Compound & Space group & Functional & Remark & Result \\
\hline
BaSrCa$_{2}$Se$_{4}$ (barium strontium calcium selenide) & Imma, no. 74 & ML-r2SCAN and r2SCAN+rVV10 & - & electronic contribution to the dielectric constant 5.0 \\
glassy Al$_{0.58}$Si$_{0.26}$La$_{0.16}$O$_{1.4}$N$_{0.16}$ & - & ML-DFT-r2SCAN & a learned potential made the glass & estimated bandgap energy with band tails included 3.6 eV \\